Machine-learning estimates, not calculations

ML-HSE06 hybrid DFT run on h-BN (P63/mmc), Mo on B's site next to N on B's site finished: Eb (> 0 is attractive) for Mo_B^{+1} + N_B^{+1} ⇌ (Mo_B–N_B)^{+2} = 0.28 eV
surrogate HSE06 hybrid DFT run on CuAu-I ordered GaInAs2 (P-4m2, #115), Al–B defect pair (AlIn–BGa), ordered alloy phase finished: Eb (> 0 is attractive) for neutral pair from neutral constituents = -0.08 eV
surrogate HSE06 hybrid DFT run on rutile tin dioxide (P42/mnm, #136), Si–N defect pair (Si_Sn–N_i) finished: Eb (> 0 is attractive) for neutral pair from neutral constituents = 0.82 eV
estimated HSE06 hybrid DFT run on HfZrO4 (Pc), S on O's site next to W on Hf's site, an ordered alloy finished: Eb (> 0 is attractive) for neutral pair from neutral constituents = 0.62 eV
ML-HSE06 hybrid DFT run on zinc-blende GaP (F-43m), Nb on Ga's site next to interstitial N finished: Eb (> 0 is attractive) for Nb_Ga^{+1} + N_i^{0} ⇌ (Nb_Ga–N_i)^{+1} = 1.22 eV
surrogate HSE06 hybrid DFT run on beta-Si3N4 (P63/m), Al on Si's site next to Zn on Si's site finished: Eb (> 0 is attractive) for Al_Si^{0} + Zn_Si^{0} + h⁺ ⇌ (Al_Si–Zn_Si)^{+1} = 0.4 eV
ML-predicted HSE06 hybrid DFT run on zircon (ZrSiO4), Fe–N defect pair (FeSi–NO) finished: Eb (> 0 is attractive) for neutral pair from neutral constituents = 1.18 eV
ML-estimated HSE06 hybrid DFT run on zinc blende gallium arsenide (F-43m, #216), Ga–F defect pair (Ga_As–F_i) (remark: shallow levels aren't counted) finished: triple acceptor level (−2/−3) above Ev = 1.26 eV
estimated HSE06 hybrid DFT run on 3C-silicon carbide (F-43m, #216), S–Be defect pair (S_C–Be_i) (remark: shallow levels aren't counted) finished: double donor level (+2/+1) above Ev = 2.2 eV
ML-HSE06 hybrid DFT run on monoclinic hafnium oxide (P21/c, #14), Sc–N defect pair (Sc_Hf–N_i) finished: Eb (> 0 is attractive) for EF = Ev + Eg/2 = 0.01 eV
estimated HSE06 hybrid DFT run on rhombohedral lanthanum aluminate (R-3c, #167), vacancy–K defect pair (V_La–K_i) (remark: shallow levels aren't counted) finished: donor level (+1/0) above Ev = 0.32 eV
ML-estimated HSE06 hybrid DFT run on theta-alumina, C–Cu defect pair (C_Al–Cu_i) finished: Eb (> 0 is attractive) for neutral pair from neutral constituents = 4.24 eV